At the ML-r²SCAN+rVV10 level, the (01-15) surface of Mg2Co3Sb (R-3m) shows a surface energy of 1.43 J/m2.